These calculated values have been blurred a little, so none is exact

Crystal  Symmetry  System  Theory  Remark  Result
GaN  -  Ge_i diffusion, net charge +4  approximate r²SCAN  In r2SCAN a form with the displaced host atom further from the guest, or the host further rearranged, lies up to 0.5 eV below the lowest compact form  barrier to migration along the (0 0 1) plane 2.24 eV
baddeleyite-type HfO2  -  Lu on the Hf site neighboring a F interstitial defect  approximate HSE06  Lu_Hf–F_i(0) can rearrange into a lower defect; the host may rearrange around Lu_Hf–F_i(0); the host may rearrange around Lu_Hf–F_i(-1); Lu_Hf–F_i can rearrange into a lower defect  (0/-) defect level below the bottom of the conduction band 4.77 eV
InGaZnO4  P2/m  Sn on In's site next to a vacancy of Ga, an ordered alloy  approximate HSE06  v_Ga can rearrange into a lower defect  pairing energy for n-type limit, EF = Ec (positive means attraction) 1.01 eV
HfZrO4  Pc  Al on the Hf site neighboring N on the O site, compositionally ordered alloy  approximate HSE06  the host may rearrange around Al_Hf–N_O(+6); Al_Hf–N_O(+6) may not be converged; Al_Hf–N_O(+4) has rearranged away from the named sites  (6+/4+) defect level above the top of the valence band 0.94 eV
ZnO  -  Ag on the Zn site neighboring a missing O atom  approximate HSE06  -  (+/-) defect level below the bottom of the conduction band 0.49 eV
beta-Ga2O3  C2/m  Ca on the Ga site neighboring a missing Ga atom  approximate HSE06  Ca_Ga–v_Ga(0) can rearrange into a lower defect; Ca_Ga–v_Ga can rearrange into a lower defect  (0/-) defect level above the top of the valence band 1.75 eV
GaSb  -  N_i diffusion, singly negative  approximate HSE06  r2SCAN's barrier changed by -0.35 eV from the smaller supercell to the larger, so it may not be converged in the cell's size; The final single points moved r2SCAN's barrier by +0.31 eV, so it depends on the k-points, or on which electronic state a run finds  energy barrier for three-dimensional migration 1.34 eV
C-type Y2O3  -  Ca on the Y site neighboring F on the O site  approximate HSE06  -  pairing energy for (Ca_Y-F_O)⁰ from Ca_Y⁻ + F_O⁺ (positive means attraction) 0.62 eV
low quartz (SiO2)  -  C on the O site neighboring a K interstitial defect  approximate HSE06  -  (0/-) defect level above the top of the valence band 3.81 eV
InP  -  N on the P site neighboring a H interstitial defect  approximate HSE06  -  pairing energy for n-type limit, EF = Ec (positive means attraction) 1.22 eV
zinc-blende ZnS  -  Sb_i diffusion, singly negative  approximate r²SCAN  In r2SCAN a form with the displaced host atom further from the guest, or the host further rearranged, lies up to 0.2 eV below the lowest compact form  energy barrier for three-dimensional migration 0.44 eV
α-Al2O3  R-3c  C on the O site neighboring Ti on the Al site  approximate HSE06  C_O–Ti_Al(+7) may not be converged; the host may rearrange around C_O–Ti_Al(+7); C_O(+6) may not be converged  pairing energy for (C_O-Ti_Al)⁷⁺ from C_O⁶⁺ + Ti_Al⁺ (positive means attraction) -2.02 eV